Task: estimate the ML-r2SCAN+rVV10 result for CSn (space group #12).
Answer: ΔHf 0.11 eV atom⁻¹

Q: What does ML-r2SCAN+rVV10 give for Ca8IrPd2 (space group Cm)?
A: The ΔHf is -0.34 eV atom⁻¹.

Task: estimate the ML-DFT (r2SCAN) result for CoNi2Se2 (space group #72).
Answer: ΔHf -0.17 eV atom⁻¹

Task: estimate the ML-r2SCAN+rVV10 result for Sc24LiSb7Se48 (space group #8).
Answer: ΔHf -1.55 eV atom⁻¹